Predictions of a model fitted to DFT for known or invented materials (not simulated directly):

Task: estimate the ML-r2SCAN+rVV10 result for a (103) slab of orthorhombic digallium pentatelluride (Ga2Te5) in Pnnm, No. 58.
Answer: VBM depth below vacuum 5.2 eV

Task: estimate the ML-r2SCAN, quasi-harmonic to first order result for hexagonal TaNbGaC in P6_3mc, No. 186.
Answer: α_V/3 at 300 K (r2SCAN) 7 ppm/K

Task: estimate the ML-r2SCAN, quasi-harmonic to first order result for monoclinic Na3In2RhO6 in C2/m, No. 12.
Answer: α_V/3 at 300 K (r2SCAN) 13 ppm/K

Q: What does ML-r2SCAN+rVV10 with HSE06 band edges give for a rhombohedral RbSmO2(0001)/orthorhombic Sr2SnS4(010) heterostructure (remark: 4f levels left out)?
A: The valence band lineup (RbSmO2 measured from Sr2SnS4) is 1.0 eV.

Q: What does an ML model of a dielectric-dependent hybrid+SOC give for the β-(AlxIn1−x)2O3 (x = 0.75)–β-(AlxGa1−x)2O3 (x = 0.375) heterointerface, pseudomorphic on β-Al0.25Ga1.75O3(001) (remark: this method failed a lab check)?
A: The conduction band lineup (β-Al0.75Ga1.25O3 measured from β-Al1.5In0.5O3) is -0.1 eV.

Q: What does ML-r2SCAN give for a (11-1) slab of monoclinic sodium metastannate (Na2SnO3) in C2/c, No. 15?
A: The γ_surf is 0.8 J/m^2.

Q: What does an ML model of the study of adsorption in HSE06+D4 (starting from r2SCAN+rVV10's structures) give for monoclinic Ag3ScF7(100) in Cm, No. 8?
A: The adsorption energy E_ads of CO calculated using HSE06 with the D4 dispersion correction is -0.7 eV.

Task: estimate the ML-r2SCAN+U+rVV10 result for rhombohedral K10MnBi3Br21 in R-3c, No. 167.
Answer: electron effective mass m* 1.6 m_0

Q: What does ML-HSEsol give for CoTe7S8O32 in P1?
A: The predicted E_gap is 2.9 eV.

Q: What does ML-r2SCAN+rVV10 with HSE06 band edges give for Ta(110) on SnO2(101) (rutile structure)?
A: The electron barrier height is -0.3 eV.

Task: estimate the ML-r2SCAN with HSE06's shift result for non-crystalline Ta19.5La6.9B6.6O63N4 (remark: a learned potential made the glass; this method failed a lab check).
Answer: predicted E_g (Tauc) 4.4 eV

Task: estimate the ML-r2SCAN+U result for Rb3UF7 in Cm.
Answer: G 13 GPa

Q: What does ML-r2SCANh give for triclinic Li6SrPb2O6 in P-1, No. 2?
A: The high-frequency dielectric constant is 3.9.

Task: estimate the ML-r2SCAN result for a dilute Ga solute in Zr in P63/mmc.
Answer: solution energy relative to the elemental solute -0.9 eV

Q: What does ML-r2SCAN give for LaMgPd in P-62m?
A: The electron-phonon resistivity at 300 K is 68 μΩ cm.

Task: estimate the ML model of a dielectric-dependent hybrid+SOC result for LaAl0.5Lu0.5O3/SrZrO3 on Sr0.5Pb0.5Zr0.5Sn0.5O3(001) (remark: this method failed a lab check).
Answer: conduction band lineup (SrZrO3 measured from LaAl0.5Lu0.5O3) -1.2 eV

Q: What does ML-r2SCAN give for non-crystalline Si17.2Mg17.2Ti4.7O60.9 (remark: a learned potential made the glass)?
A: The predicted band gap E_g including band-tail states is 3.2 eV.

Task: estimate the ML-r2SCAN+rVV10 with HSE06 band edges result for As on Si's site in Cu2CdSiTe2Se2 in Fmm2 (remark: further charges may be stable).
Answer: transition level ε(+/0) measured from the VBM 0.6 eV

Q: What does ML-r2SCAN give for rhombohedral Ti2InS in R3m, No. 160?
A: The plasma frequency is 3.3 eV.

Q: What does ML-r2SCAN give for YAg6Zn in P4/mmm?
A: The predicted E_gap is 0.0 eV.

Q: What does ML-r2SCAN give for the interface between BaCd and amorphous Al2O3 (remark: a learned potential made the glass; this method failed a lab check)?
A: The metal gate effective work function is 3.3 eV.

Task: estimate the ML-r2SCAN result for the (La_Mg + Mg_La) defect complex in hexagonal La2Mg3N4 in P6_3/mmc, No. 194 (charge: 0).
Answer: close anti-site pair energy 2.0 eV

Q: What does ML-r2SCAN give for (Sm,Ga)O_x-inserted amorphous SiO2/HfO2 (inserted cations: 50% Sm, 50% Ga) (remark: a learned potential made the glass; this method failed a lab check; the HfO2 is largely crystalline)?
A: The shift in threshold voltage is -0.25 V.

Q: What does ML-r2SCAN give for tetragonal Sc2Ta14CuN7 in I4_1/amd, No. 141?
A: The average linear thermal expansion coefficient at 300 K is 6 ppm/K.